Learned estimates of DFT results for real and hypothetical materials (not simulated directly)

Within an ML model of the study of adsorption in HSE06 (starting from r²SCAN's structures), the (100) cubic Ni-Zn-Mg compound Ni2Zn3Mg surface (Fd-3m, cubic) is found to have a HSE06 ΔE_ads(H) of -0.56 eV. The (10-14) surface of MoSi12As6 (R-3) was studied in ML-RPBE, where its nitrogen adsorption energy calculated with the RPBE functional equals -0.34 eV. Within an ML model of the study of adsorption in HSE06 (starting from r²SCAN's structures), the (10-14) rhombohedral strontium zirconium phosphide SrZrP2 surface (R-3m, rhombohedral) is found to have a HSE06 ΔE_ads(H) of 0.07 eV. Within ML-RPBE, the (10-14) surface of AgAs3 (R-3m) is found to have an oxygen adsorption energy calculated with the RPBE functional of 0.91 eV. the (102) tetragonal Mg-Ni-Bi compound MgNiBi surface (P4/nmm, tetragonal) was studied in an ML model of the study of adsorption in HSE06 (starting from r²SCAN's structures), where its HSE06 ΔE_ads(Cl) equals -1.69 eV. The (001) surface of Sc4Pt3Ge (Amm2) was studied in ML-RPBE, where its RPBE adsorption energy of CO equals -1.08 eV. Within ML-RPBE, the (210) orthorhombic Pd-Al compound Pd2Al surface (Pnma, orthorhombic) is found to have a RPBE adsorption energy of OH of -0.45 eV. Within ML-RPBE, the (10-1) monoclinic titanium nickel arsenide TiNi3As4 surface (Pm, monoclinic) is found to have a hydrogen adsorption energy calculated with the RPBE functional of 0.00 eV. Within ML-RPBE, the (01-12) trigonal Sc4Ni4Te4Rh2Au3 surface (P-3m1, trigonal) is found to have a hydrogen adsorption energy calculated with the RPBE functional of -0.39 eV. Within an ML model of the study of adsorption in HSE06 (starting from r²SCAN's structures), the (105) orthorhombic zirconium tungsten nitride Zr4WN5 surface (Immm, orthorhombic) is found to have a HSE06 ΔE_ads(Cl) of -2.26 eV. The (10-1) surface of Ti6N5 (C2/m) was studied in an ML model of the study of adsorption in HSE06+D4 (starting from r²SCAN's structures), where its H adsorption energy (HSE06+D4) equals -0.69 eV. Within ML-RPBE, the (110) tetragonal La-Ta-Cr-Ni compound La10Ta5Cr2Ni3 surface (I4mm, tetragonal) is found to have a sulfur adsorption energy calculated with the RPBE functional of -3.38 eV. Within ML-r²SCAN, the (10-10) surface of BaLa2GeSe2 (P-3m1) is found to have a DFT-r2SCAN adsorption energy of atomic hydrogen of -0.31 eV. the (310) cubic Ag-Au compound Ag24Au5 surface (I-43m, cubic) was studied in ML-RPBE, where its RPBE adsorption energy of CH3 equals 1.23 eV. Within ML-RPBE, the (110) tetragonal Sr-Cu-Ag compound SrCu4Ag8 surface (I4/mmm, tetragonal) is found to have a hydrogen adsorption energy calculated with the RPBE functional of -0.03 eV. The (10-12) surface of CaMg2 (P63/mmc) was studied in ML-RPBE, where its nitrogen adsorption energy calculated with the RPBE functional equals -0.98 eV. the (011) orthorhombic Hf-Fe-Ga-Al compound Hf4FeGa7Al4 surface (Immm, orthorhombic) was studied in ML-RPBE, where its hydrogen adsorption energy calculated with the RPBE functional equals -0.32 eV. the (0001) trigonal samarium hafnium nitride SmHf2N3 surface (P-3m1, trigonal) was studied in ML-RPBE, where its hydrogen adsorption energy calculated with the RPBE functional equals -1.00 eV. the (310) tetragonal Hf-Ni-Zn compound Hf2Ni2Zn surface (P4/mbm, tetragonal) was studied in an ML model of the study of adsorption in HSE06+D4 (starting from r²SCAN's structures), where its O adsorption energy (HSE06+D4) equals -2.65 eV. Within an ML model of the study of adsorption in HSE06+D4 (starting from r²SCAN's structures), the (111) surface of copper (Cu) is found to have an OH adsorption energy (HSE06+D4) of 0.03 eV. Within ML-RPBE, the (111) cubic Nb-Ni-Zn compound NbNi4Zn surface (F-43m, cubic) is found to have a nitrogen adsorption energy calculated with the RPBE functional of -0.33 eV. the (110) tetragonal Mg-Zn-Sn compound MgZnSn2 surface (P4/mmm, tetragonal) was studied in ML-r²SCAN, where its DFT-r2SCAN adsorption energy of atomic hydrogen equals 0.21 eV. Within an ML model of the study of adsorption in HSE06 (starting from r²SCAN+rVV10's structures), the (100) tetragonal cesium palladium ruthenium oxide CsPd2Ru2O8 surface (P42/m, tetragonal) is found to have a HSE06 adsorption energy of CO of -0.90 eV. Within ML-RPBE, the (112) orthorhombic erbium cobalt silicide ErCoSi2 surface (Cmcm, orthorhombic) is found to have a hydrogen adsorption energy calculated with the RPBE functional of -0.44 eV. the (001) tetragonal vanadium tin germanide V5SnGe2 surface (I4/mcm, tetragonal) was studied in ML-RPBE, where its oxygen adsorption energy calculated with the RPBE functional equals -2.22 eV. the (001) monoclinic calcium copper nitride Ca6Cu2N surface (P21/c, monoclinic) was studied in ML-RPBE, where its hydrogen adsorption energy calculated with the RPBE functional equals -0.62 eV. Within ML-RPBE, the (112) tetragonal Zr-Ag compound Zr2Ag surface (I4/mmm, tetragonal) is found to have a hydrogen adsorption energy calculated with the RPBE functional of -0.88 eV. Within ML-RPBE, the (001) surface of Th2Be5 (Pmmn) is found to have a carbon adsorption energy calculated with the RPBE functional of 1.26 eV. Within an ML model of the study of adsorption in HSE06+D4 (starting from r²SCAN's structures), the (001) tetragonal Pt-Pd-In compound Pt2PdIn surface (P4/mmm, tetragonal) is found to have a CO adsorption energy (HSE06+D4) of -1.92 eV. the (100) tetragonal ZrSi2P2 surface (P4/nmm, tetragonal) was studied in ML-r²SCAN, where its DFT-r2SCAN adsorption energy of atomic hydrogen equals -0.61 eV. the (001) tetragonal Ce11Se8S8 surface (P-4, tetragonal) was studied in ML-RPBE, where its chlorine adsorption energy calculated with the RPBE functional equals -1.76 eV. Within an ML model of the study of adsorption in HSE06 (starting from r²SCAN's structures), the (001) surface of Zr2GaSb3 (P-4m2) is found to have a HSE06 ΔE_ads(O) of 0.08 eV.